MnCoSi/diamond(001) stack; ML-r2SCAN with HSE06 band edges (remark: this method failed a lab check); Schottky barrier height for electrons: 4.24 eV